Rough figures, taken from calculations and perturbed at random

α-Al2O3, -3 state of interstitially diffusing N; approximate HSE06; energy barrier for diffusion (excluding formation) (in all three dimensions) 2.64 eV
rock-salt MgO, complex of N on the O sublattice and substitutional N on the O site at nearest-neighbour separation; approximate HSE06; ε(+3/+2) − E_V 1.02 eV
3C-SiC, N on C's site next to a vacancy of Si; approximate HSE06 (remark: v_Si can rearrange into a lower defect); pair binding energy at total charge +1 0.51 eV
wurtzite GaN, substitutional Al on the Ga sublattice next to Ca in place of one Ga atom; approximate HSE06; position of the 0/-1 level above the VBM 0.02 eV
bixbyite In2O3 in Ia-3, substitutional Zr on the In site and the In vacancy on neighbouring sites; approximate HSE06; binding energy (positive if they attract) (between neutral defects) 0.93 eV
germanium, Bi_Ge-Si_Ge complex; approximate HSE06; Fermi-level-dependent binding energy at mid-gap -0.22 eV
monoclinic HfO2, nearest-neighbor pair of a vacant Hf site and F on the O site; approximate HSE06 (remark: the host may rearrange around F_O–v_Hf(0); the host may rearrange around F_O–v_Hf(-1)); E(0/-1) − E_VBM 1.67 eV
GeO2 in P3121, interstitially diffusing W with charge +2, α-quartz; approximate HSE06 (remark: r2SCAN's barrier changed by +0.51 eV from the smaller supercell to the larger, so it may not be converged in the cell's size; In r2SCAN a form with the displaced host atom further from the guest, or the host further rearranged, lies up to 0.1 eV below the lowest compact form); kinetic barrier to long-range diffusion (along [0 0 1]) 1.45 eV
hexagonal La2O3, nearest-neighbour pair of the N-on-O substitution and the Hf_La substitutional defect; approximate HSE06; equilibrium binding energy at mid-gap 0.3 eV
diamond cubic Si in Fd-3m, Sn_Si-F_i complex; approximate HSE06; association energy for Sn_Si(0) + F_i(+1) → Sn_Si–F_i(+1) -0.32 eV
α-quartz SiO2, C in interstitial configuration, q = 0; approximate HSE06 (remark: The r2SCAN search in 72 sites also met a path whose top is at only about 2.5 eV; The lowest form's or the saddle's largest moves, in the smaller cell and then in HSE06, add up to over 0.8 Å, so HSE06's value is less sure); migration enthalpy (in all three dimensions) 2.93 eV
zinc-blende CdTe, As atom occupying a Te site paired with an As atom occupying a Te site; approximate HSE06; binding energy (positive if they attract) (As_Te(-1) + As_Te(-1) → As_Te–As_Te(-2)) -0.08 eV
Sc2O3, Sn atom at an interstitial site [0], bixbyite; approximate r2SCAN; migration barrier (in all three dimensions) 2.12 eV
monoclinic ZrO2, Nb occupying one Zr site immediately neighbouring Ga substituting for Zr; approximate HSE06 (remark: the host may rearrange around Ga_Zr–Nb_Zr(+2)); +2/+1 thermodynamic level below the CBM 4.75 eV
wurtzite AlN in P63mc, O substituting for N with a single Sc atom replacing Al as its nearest neighbour; approximate HSE06; charge-conserving binding energy for O_N(+1) + Sc_Al(0) → O_N–Sc_Al(+1) 0.67 eV
HfZrO4 in Pc, complex of the Y_Zr substitutional defect and the Ga_Hf substitutional defect at nearest-neighbour separation, an ordered alloy; approximate HSE06 (remark: Ga_Hf–Y_Zr(-4) can rearrange into a lower defect; some electrons of Ga_Hf–Y_Zr(-4) may be the host's own; the host may rearrange around Ga_Hf–Y_Zr(-4)); -2/-4 thermodynamic level (from VBM) 5.62 eV
β-Ga2O3, Zn on Ga's site next to interstitial Li; approximate HSE06; +2/+1 level, VBM-referenced 0.2 eV
BeO in P63mc, O-site S with an adjacent O vacancy in charge state 0, wurtzite; approximate HSE06 (remark: At the highest saddle the closed shell isn't the lowest electronic state); migration energy (within the (0 0 1) plane) 5.04 eV
anatase TiO2, empty O lattice site with the Ti vacancy as its nearest neighbour; approximate HSE06 (remark: the host may rearrange around v_O–v_Ti(+1)); position of the +1/-2 level above the VBM 2.03 eV
SnO2, substitutional C on the O sublattice diffusing with a O vacancy carrying total charge 0, rutile, unpaired electrons: 2; approximate r2SCAN (remark: At the lowest form or the saddle a carrier is only weakly bound, and spreads over much of the supercell); rate-limiting migration barrier (along [0 0 1]) 2.64 eV
zinc-blende SiGe, substitutional Sb on the Si site and one H atom in an interstitial position on neighbouring sites, an ordered alloy; approximate HSE06 (remark: Sb_Si–H_i(0) can rearrange into a lower defect; Sb_Si–H_i can rearrange into a lower defect); binding energy (positive if they attract) (Sb_Si(+1) + H_i(-1) → Sb_Si–H_i(0)) 0.4 eV
cubic BAs, Be-on-B substitution directly beside As occupying one B site; approximate HSE06; binding energy of the neutral pair 2.03 eV
GaP in F-43m, Ti migration by the interstitial mechanism, zinc-blende, charge +1, unpaired electrons: 3; approximate r2SCAN; migration barrier (in all three dimensions) 1.78 eV
rhombohedral LaAlO3 in R-3c, F on O's site next to N on O's site; approximate HSE06 (remark: the host may rearrange around F_O–N_O(+3); the host may rearrange around F_O–N_O(+2)); (+3/+2) level measured from the valence band maximum 1.2 eV
diamond, Mg on C's site next to interstitial C; approximate HSE06 (remark: Mg_C–C_i(+1) has rearranged away from the named sites); E_C − ε(+1/-1) 2.57 eV